Compound	Method	Remark	Electron tunneling barrier [eV]
amorphous Ti0.8Zn0.2O1.54N0.17 on GaN	ML-r2SCAN with hybrid band edges	a learned potential made the glass; this method failed a lab check	0.6
amorphous In0.8Ga0.2O1.5 on a silicon substrate	ML-r2SCAN with hybrid band edges	a learned potential made the glass; this method failed a lab check	-1.4